ML-DFT-r2SCAN predicts that V3Rh in I4/mmm has an interband ε2 (5 eV) of 10.

ML-DFT-r2SCAN gives La4Hf7As6 in Im-3m an interband ε2 (5 eV) of 10.